Estimates from a network trained on simulations for known or invented materials (not calculations).

ML-DFT (r2SCAN) run on LaAl2Ge2 in #164, paired Al-on-Ge and Ge-on-Al antisites, charge: 0 finished: defect formation energy E_form of a closely spaced antisite pair = 1.55 eV
ML-HSE06 with spin–orbit coupling run on junction between Si0.09375Ge0.90625 and Al0.8125Ga0.1875As0.25Sb0.75, coherently strained to (001)-oriented GaAs (remark: this method failed a lab check) finished: CBO (Al0.8125Ga0.1875As0.25Sb0.75 relative to Si0.09375Ge0.90625) = -0.08 eV
ML-DFT (r2SCAN) run on PrTmMn2SnGe3 in #164, (0001) surface plane finished: workfunction = 4.64 eV
ML-r²SCAN+rVV10 run on Ta2BGe in #115, (112) surface plane finished: workfunction = 4.07 eV
ML-hybrid DFT (HSE06) run on BaCaAs2O7 in #2 finished: estimated bandgap energy = 5.71 eV
ML-DFT (r2SCAN) run on crystalline V3AlN4 in contact with a-ZrO2, interfacial oxygen 7 nm⁻² (remark: a learned potential made the glass) finished: ideal work of separation with unrelaxed surfaces = 4.46 J/m^2
ML-r²SCAN+rVV10 with HSE06 band edges run on 1L WSe2 in contact with Pt3Sn (111) (remark: this method failed a lab check) finished: barrier height ΦBn = 0.97 eV
ML-hybrid DFT (HSE06) run on Ca8(OH)14Si·H2O in #1 finished: estimated bandgap energy = 5.83 eV
ML-r²SCAN+rVV10 run on tetragonal Cu2ZnSnSe4 (001) deposited on monoclinic TaTe2 (20-1) (remark: this method failed a lab check) finished: W_sep = 0.46 J/m^2
ML-DFT (r2SCAN) run on a-SiO2-SrO-Sc2O3 (molar ratio 71.6:23.2:5.3) (remark: a learned potential made the glass) finished: formation energy per atom = -3.10 eV per atom
ML-RPBE run on Ti2GeC in #194, (10-10) surface plane finished: RPBE Ead(OH) = -0.83 eV
ML-DFT (r2SCAN) run on Co7B12N in #164 finished: G = 149 GPa